Crystal & Symmetry & Functional & κ$_{L}$ (avg., isotopically pure, 300 K, r2SCAN-BTE) [W/(m K)] \\
\hline
Se$_{8}$Ta$_{2}$Te$_{3}$ & No. 55 & ML-r²SCAN & 2.5 \\